Machine-learning estimates, not calculations

ML-predicted HSE gives Al on La's site next to interstitial Cu in hexagonal La2O3 [P-3m1] a binding energy E_b for (Al_La-Cu_i)⁺ from Al_La⁰ + Cu_i⁺ (energy cost of separating the pair) of 0.67 eV.